Calculated results with some random noise added

| crystal | space group | system | theory | remark | result |
|---|---|---|---|---|---|
| 4H-SiC | - | nearest-neighbor pair of a carbon atom at an interstitial site and phosphorus at a silicon site | approximate HSE06 | - | transition level above valence band (+3/+2) 0.01 eV |
| cubic BAs | F-43m | As_B-V_B complex | approximate HSE06 | - | transition level above valence band (0/-1) 0.94 eV |
| m-HfO2 | - | Nb occupying one Hf site directly beside the La-on-Hf substitution | approximate HSE06 | - | (+1/0) level measured from the valence band maximum 0.95 eV |
| corundum (Al2O3) | - | C-on-O substitution with substitutional Zr on the Al site as its nearest neighbour | approximate HSE06 | C_O–Zr_Al(+7) has rearranged away from the named sites; C_O–Zr_Al(+7) may not be converged; C_O–Zr_Al(+5) may not be converged; the host may rearrange around C_O–Zr_Al(+5); the host may rearrange around C_O–Zr_Al(+7) | ε(+7/+5) referenced to the valence band edge 0.33 eV |
| diamond | - | nearest-neighbour pair of the S-on-C substitution and substitutional Si on the C site | approximate HSE06 | - | ε(+2/+1) − E_V 2.87 eV |